Estimated by a model fitted to DFT

- Sm2O2Se(01-11)/Si(100): ML-estimated r2SCAN+rVV10 work of separation (WoS) 1.36 J m⁻²
- LuS(100)/NaYS2(10-14): ML-estimated r2SCAN+rVV10 (remark: this method failed a lab check: work of separation) work of separation (WoS) 0.49 J m⁻²
- P63/mmc PdTe(0001) on Im-3m Na(110): ML-estimated r2SCAN+rVV10 work of separation (WoS) 1.27 J m⁻²
- LaSn3(111)/ZrPtGe(001): ML-estimated r2SCAN+rVV10 work of separation (WoS) 2.36 J m⁻²
- HfMo2(100)/Gd3BiO3(100): ML-estimated r2SCAN+rVV10 (remark: this method failed a lab check: work of separation) work of separation (WoS) 2.92 J m⁻²
- TiH2(112)/YGe3(010): ML-estimated r2SCAN+rVV10 work of separation (WoS) 2.32 J m⁻²
- Ti4O5(001)/Ni2In3(01-11): ML-estimated r2SCAN+rVV10 work of separation (WoS) 1.49 J m⁻²
- Cr(111)/NbTe4(100): ML-estimated r2SCAN+rVV10 work of separation (WoS) 2.17 J m⁻²